Machine-learning estimates, not calculations

interface between CuAu (101) and antifluorite-type Na2O (110) | surrogate r²SCAN+rVV10 (remark: this method failed a lab check: a work of adhesion's change between two substrates) | interfacial work of separation 1.01 J m⁻²
Sr3SnO (100) [Pm-3m]/TaAs (001) [I4_1md] interface | surrogate r²SCAN+rVV10 | interfacial work of separation 2.04 J m⁻²
Nb2Se (001) [C2/m]/P2O5 (100) [Pnma] interface | surrogate r²SCAN+rVV10 (remark: this method failed a lab check: work of separation) | interfacial work of separation 0.58 J m⁻²
MoB2 (10-11) [R-3m]/AlSb (110) [F-43m] interface | surrogate r²SCAN+rVV10 (remark: this method failed a lab check: work of separation) | interfacial work of separation 2.12 J m⁻²
NdPt2 (110) [Fd-3m]/Mo2N (100) [I4_1/amd] interface | surrogate r²SCAN+rVV10 | interfacial work of separation 3.08 J m⁻²
Fm-3m Fe3Al(110) on Pnma SrRuO3(010) | surrogate r²SCAN+rVV10 | interfacial work of separation 3.98 J m⁻²
Fm-3m Pt(110) on P21/m Pt6Si5(001) | surrogate r²SCAN+rVV10 | interfacial work of separation 4.54 J m⁻²
C2/c Cu6Sn5(001) on Pm-3m Pd3Sn(100) | surrogate r²SCAN+rVV10 | interfacial work of separation 3.06 J m⁻²